Properties predicted by machine learning (not calculations):

Formula & Symmetry & System & Functional & Remark & Result \\
\hline
Zr0.67Mg0.33O1.67 glass & - & - & ML-r²SCAN with HSE06's shift & a learned potential made the glass; this method failed a lab check & estimated Tauc gap 5.3 eV \\
VMnCa2O4 & P2/m & - & ML-r²SCAN+U and HSE06 & - & electronic permittivity 4.1 \\
monolayer MoS2 on In(001) & - & - & ML-r²SCAN+rVV10 & - & unrelaxed work of separation 0.4 J/m² \\
TiZrHf5O14 & P2_1/c & - & ML-DFT-r2SCAN & without LO-TO splitting & top optical phonon 793 cm⁻¹ \\
Lu2YAg3S6 & C2/m & - & ML-DFT-r2SCAN & - & hole mass 0.6 m_e \\
ML ZrSe2 on a TiN (100) electrode & - & - & ML-r²SCAN+rVV10 with HSE06 band edges & this method failed a lab check & electron barrier 0.2 eV \\
V2Pb3O8 & P2_12_12_1 & - & ML-HSE06 with spin-orbit coupling where it matters, over all directions & - & mean electron mass 4 electron masses \\
GeCu4Ga(0001) surface & R-3m & - & ML-DFT-r2SCAN & - & surface energy 1.0 J/m² \\
Pt4Ti3As4 & I-42m & neutral platinum vacancy, in the platinum-rich limit & ML-DFT-r2SCAN & - & defect formation energy 2.1 eV \\
AgFeSe2O8 & C2/m & T/K = 300 & ML-r²SCAN+U & - & isotopically pure lattice thermal conductivity 1.2 W/(m K) \\
VTaB4(11-22) surface & P6/mmm & - & ML-RPBE & - & adsorption energy of N by RPBE -0.8 eV \\
C14H18Br2I2O2 & P2_1/c & - & ML-r²SCAN+rVV10 & - & estimated band gap 3.3 eV \\
RhScNi3O6 & R-3c & (Rh_Sc + Sc_Rh) defect complex, charge: 0 & ML-DFT-r2SCAN & - & energy to exchange two nearby atoms 1.3 eV \\
Mn impurity in Pd at T = 500 K & - & - & ML-DFT-r2SCAN & - & free energy of segregation to grain boundaries 0.0 eV \\
Pt3CuUSc2 & F-43m & - & ML-DFT-r2SCAN & - & estimated band gap 0.0 eV \\
CdAg2SiSe3S & Cm & - & ML-DFT-r2SCAN & - & shear modulus 15 GPa \\
Se0.41Ga0.25Ge0.17As0.17 glass & - & - & ML-r²SCAN+D3 & a learned potential made the glass & formation energy -0.3 eV/atom \\
Ba9Sr6Sn4Te6 & Cmm2 & - & ML-DFT-r2SCAN & - & shear modulus 17 GPa \\
K2ZnCoO4 & Pc & - & ML-DFT-r2SCAN & - & shear modulus 20 GPa \\
Cu (111)/wolframite-type InTaO4 (010) interface & - & - & ML-r²SCAN+rVV10 with HSE06 band edges & - & electron barrier 2.0 eV \\
Al2CuAgTe4 & I-4 & tellurium-site niobium, at the allowed chemical potentials that minimize its formation energy & ML-r²SCAN+rVV10 with HSE06 band edges & further charges may be stable & formation energy with Fermi level in mid gap 3.5 eV \\
RuAlSr2O6 & Fm-3m & T/K = 300 & ML-DFT-r2SCAN & - & isotopically pure lattice thermal conductivity 10 W/(m K) \\
Ta0.41Y0.37Ti0.22O2.02 glass & - & - & ML-r²SCAN+rVV10 & a learned potential made the glass & density 6.4 g/cm³ \\
Se0.77Sb0.12Ge0.07Si0.04 glass & - & - & an ML model of a learned potential & - & density 4.3 g/cm³ \\